- KLi2GdBi2 (space group I-4): ML-DFT-HSE06 estimated direct band gap 1.15 eV
- MnZn2In2As3P (space group No. 65): ML-r²SCAN+rVV10 theoretical density 5.63 g/cc
- Y2Re2C3 (space group C2/m): ML-DFT-r2SCAN theoretical density 9.6 g/cc
- BaSr6Lu4O13 (space group P21): ML-DFT-r2SCAN Young's modulus 150 GPa
- CsTlO (space group No. 12): ML-DFT-r2SCAN gap to the next-higher conduction band 0.95 eV
- Ca7FeCo3O15 (space group Immm): ML-r²SCAN+U maximum local magnetic moment 3.22 μ_B
- Sc7B8O3 (space group No. 166): ML-DFT-r2SCAN elastic tensor component C33 373 GPa
- La2Be6FeCuC2 (space group No. 11): ML-DFT-r2SCAN A_U 0.91